Rough figures, taken from calculations and perturbed at random

Task: estimate the approximate hybrid DFT (HSE06) result for C on Al's site next to Cl on O's site in α-Al2O3 (space group R-3c) (remark: C_Al–Cl_O(-2) can rearrange into a lower defect; C_Al–Cl_O(-2) has rearranged away from the named sites; C_Al–Cl_O can rearrange into a lower defect).
Answer: transition level above valence band (0/-2) 5.2 eV